Estimates for ideal, clean interfaces

formula; functional; remark; work of separation [J/m²]
B2 ThTe (111)/tetragonal MnAl (001) stack; ML-r2SCAN+rVV10; -; 2.57
InSe (0001) (P63/mmc)/hexagonal CdS (10-10) stack; ML-r2SCAN+rVV10; -; 0.32
tetragonal TaMoN (001)/tetragonal CuMnAs (001) stack; ML-r2SCAN+rVV10; -; 1.99
tetragonal VNi3 (112)/cubic PrH2 (110) stack; ML-r2SCAN+rVV10; -; 2.46
orthorhombic NiGe (001)/α-Co2Si (001) stack; ML-r2SCAN+rVV10; -; 3.53
tetragonal Ta2B (001)/AlB2-type YbSi2 (11-21) stack; ML-r2SCAN+rVV10; -; 3.59
R-3c LaCuO3(01-12) on P21/m PbTi3O7(100); ML-r2SCAN+rVV10; this method failed a lab check: work of separation; 0.79
tetragonal Nb5Ge3 (110)/cubic Laves phase YNi2 (100) stack; ML-r2SCAN+rVV10; -; 3.5